Learned estimates of DFT results

Compound; Space group; Functional; Mean electron effective mass [electron masses]
C10H9BrClNO2; P2_1, no. 4; ML-r2SCAN+rVV10; 6.5
Tl2Li2TcO4; C2/m, no. 12; ML-DFT-r2SCAN; 1.51
C18H22Br4Li2S2; P-1; ML-r2SCAN+rVV10; 4.3
Rb2RuBr2I4; I4/mmm, no. 139; ML-r2SCAN+rVV10; 3.6
C23H14N2; P2_1, no. 4; ML-r2SCAN+rVV10; 5.8
RbAtBr2; R-3m, no. 166; ML-r2SCAN+rVV10; 0.72
Li2RbPtO2; Pnnm, no. 58; ML-r2SCAN+rVV10; 11.9
Nb3VCu9Ag3O16; P-1, no. 2; ML-DFT-r2SCAN; 2.29
NaAlSi2N4; Pc, no. 7; ML-r2SCAN+rVV10; 0.39
K2LuGa2F11; Pmma, no. 51; ML-DFT-r2SCAN; 0.60
Rb4Na4Be5Sb4P4; P-1; ML-r2SCAN+rVV10; 0.74
K4Pr3BiTe8; R-3m, no. 166; ML-r2SCAN+rVV10; 0.49
Nb2P4O15; P-1, no. 2; ML-DFT-r2SCAN; 5.9
AuGa2F6; C2; ML-r2SCAN+U; 2.63
Ba3SrErSeF15; P2_1, no. 4; ML-DFT-r2SCAN; 13.4
Sr2AgCuS2F2; P-4m2, no. 115; ML-DFT-r2SCAN; 0.38